Surrogate-model predictions

ML-estimated r²SCAN+rVV10 predicts that a hexagonal ZrTe(10$\bar{1}$0)/tetragonal Ba$_{2}$CaWO$_{6}$(110) stack (remark: this method failed a lab check: work of separation) has an interface separation energy of 0.45 J/m^2.
ML-estimated r²SCAN+rVV10 gives a rhombohedral CaCO$_{3}$(0001)/hexagonal Na$_{3}$As(0001) stack an interface separation energy of 0.76 J/m^2.
ML-estimated r²SCAN+rVV10 gives P213 CoSi(111) on P6/mmm LaZn5(10-10) an interface separation energy of 3.09 J/m^2.
ML-estimated r²SCAN+rVV10 predicts that a hexagonal Pd$_{2}$Ge(11$\bar{2}$1)/hexagonal MoS$_{2}$(0001) stack (remark: this method failed a lab check: work of separation) has an interface separation energy of 0.65 J/m^2.
ML-estimated r²SCAN+rVV10 gives an orthorhombic Sb$_{2}$Se$_{3}$(100)/cubic Cu$_{3}$TaTe$_{4}$(100) stack an interface separation energy of 0.43 J/m^2.
ML-estimated r²SCAN+rVV10 predicts that a hexagonal YSF(0001)/orthorhombic SrH$_{2}$(100) stack has an interface separation energy of 1.11 J/m^2.
ML-estimated r²SCAN+rVV10 predicts that a cubic La(111)/hexagonal Re(0001) stack has an interface separation energy of 3.38 J/m^2.
ML-estimated r²SCAN+rVV10 gives a cubic RuAl(111)/cubic Nb$_{3}$Sn(100) stack an interface separation energy of 5.25 J/m^2.
ML-estimated r²SCAN+rVV10 predicts that a cubic Ni$_{3}$Ge(111)/tetragonal MoO$_{2}$(101) stack has an interface separation energy of 1.96 J/m^2.
ML-estimated r²SCAN+rVV10 predicts that P4/nmm InBi(001) on Pm-3m SrTl(111) has an interface separation energy of 1.18 J/m^2.
ML-estimated r²SCAN+rVV10 gives a hexagonal Ti(0001)/orthorhombic HfTe$_{5}$(010) stack an interface separation energy of 2.1 J/m^2.
ML-estimated r²SCAN+rVV10 predicts that Cd(0001) bonded to ZnO(11$\bar{2}$0) (remark: this method failed a lab check: a work of adhesion's change between two substrates) has a work of interfacial separation per unit area of 0.85 J/m^2.
ML-estimated r²SCAN+rVV10 gives a cubic ThRh$_{3}$(110)/trigonal Ge$_{3}$N$_{4}$(10$\bar{1}$0) stack (remark: this method failed a lab check: work of separation) an interface separation energy of 3.51 J/m^2.
ML-estimated r²SCAN+rVV10 predicts that a hexagonal Os(0001)/tetragonal AlInP$_{2}$(112) [zincblende (110)] stack (remark: this method failed a lab check: work of separation) has an interface separation energy of 3.07 J/m^2.
ML-estimated r²SCAN+rVV10 gives Pnma HfSi(001) on R-3m RbTmO2(10-14) (remark: this method failed a lab check: work of separation) an interface separation energy of 1.51 J/m^2.
ML-estimated r²SCAN+rVV10 gives a tetragonal TiH$_{2}$(101)/cubic LaPb$_{3}$(110) stack an interface separation energy of 1.16 J/m^2.
ML-estimated r²SCAN+rVV10 predicts that P-4m2 AlGaAs2(100) [zincblende (110)] on Cmce LaOS(111) has an interface separation energy of 0.51 J/m^2.
ML-estimated r²SCAN+rVV10 gives a tetragonal Mo$_{5}$Ge$_{3}$(110)/cubic Rh(111) stack an interface separation energy of 4.5 J/m^2.
ML-estimated r²SCAN+rVV10 predicts that an orthorhombic Na$_{2}$S$_{5}$(110)/tetragonal AlGaAs$_{2}$(100) [zincblende (110)] stack has an interface separation energy of 0.66 J/m^2.
ML-estimated r²SCAN+rVV10 predicts that a hexagonal Ni$_{3}$N(11$\bar{2}$1)/monoclinic As$_{2}$Te$_{3}$(001) stack (remark: this method failed a lab check: work of separation) has an interface separation energy of 1.88 J/m^2.
ML-estimated r²SCAN+rVV10 gives I4/mcm Ta2Ni(101) on R-3m SrCN2(11-20) (remark: this method failed a lab check: work of separation) an interface separation energy of 1.28 J/m^2.
ML-estimated r²SCAN+rVV10 predicts that a hexagonal Tc(0001)/tetragonal CaZnF$_{4}$(001) stack (remark: this method failed a lab check: work of separation) has an interface separation energy of 0.88 J/m^2.
ML-estimated r²SCAN+rVV10 gives a tetragonal TiAl$_{3}$(101)/cubic Ag(111) stack an interface separation energy of 2.51 J/m^2.
ML-estimated r²SCAN+rVV10 gives a cubic ZnSe(111)B/trigonal La$_{2}$O$_{3}$(01$\bar{1}$1) stack an interface separation energy of 0.82 J/m^2.